Approximate values from a learned model for possibly hypothetical materials (not calculations):

We ran ML-r²SCAN and HSE06 on CaB₂SeO₃ [P2₁, monoclinic] and found that its electronic contribution to the dielectric constant is 3.38. We ran ML-r²SCAN on a learned potential's paths on Agᵢ diffusion in BiCdAg₂Se₂S₂ [C2, monoclinic] (ion charge: 1, path: the easiest) and found that its diffusion barrier is 0.17 eV.